Estimated by a model fitted to DFT

[estimated r2SCAN+rVV10] Ir₂P (100) on LaSn₃ (100): work of separation per unit area = 3.6 J/m2
[estimated r2SCAN+rVV10] NbB₂ (0001) on Li₂Te (111) (remark: this method failed a lab check: work of separation): work of separation per unit area = 1.1 J/m2
[estimated r2SCAN+rVV10] Cmcm V2B3(010) on Pnma Nb2C(100): work of separation per unit area = 4.8 J/m2
[estimated r2SCAN+rVV10] TaC (001)/Cd (0001) interface (remark: this method has passed no lab check, and failed one on pairs that react): interface separation energy = 1.1 J/m2